{"compound": "interface of Al0.6875Ga0.3125As0.5625Sb0.4375 with InAs1−xPx (x = 0.6875), (001) orientation, at the in-plane lattice constant of InP", "method": "ML-HSE06 + SOC", "remark": "this method failed a lab check", "conduction band lineup (InAs0.3125P0.6875 measured from Al0.6875Ga0.3125As0.5625Sb0.4375) [eV]": -0.8}